Surrogate-model predictions for known or invented materials (not first-principles results):

ML-r²SCAN+rVV10 with HSE06 band edges run on cubic CoSi2 (110)/orthorhombic As2SO6 (001) stack (remark: this method failed a lab check) finished: electron barrier height = 2.77 eV
ML-r²SCAN+rVV10 run on Ta2In3Ga3Te6S3 (Cc) (remark: without LO-TO splitting) finished: highest-frequency Γ mode without LO–TO splitting = 417 cm^-1